Surrogate-model predictions

[ML-r²SCAN+rVV10] cubic YB6 (110) covered by hexagonal Zr5Al3C (10-10): work of separation = 3.36 J/m²